# Estimates from a network trained on simulations (not calculations)

Ba4 Na1 O12 Sb3 (Im-3m)
functional: ML-r²SCAN
highest long-wavelength LO phonon frequency ωLO: 754 cm⁻¹

C10H8NiN6O4S2 (P-1)
functional: ML-r2SCAN+rVV10
highest long-wavelength LO phonon frequency ωLO: 3322 cm⁻¹

Cl24 In4 Mn1 Ni2 Tl2 (C2/c)
functional: ML-r2SCAN+U+rVV10
highest long-wavelength LO phonon frequency ωLO: 331 cm⁻¹

In1 O12 Sc4 Y3 (Pm)
functional: ML-r²SCAN
highest long-wavelength LO phonon frequency ωLO: 710 cm⁻¹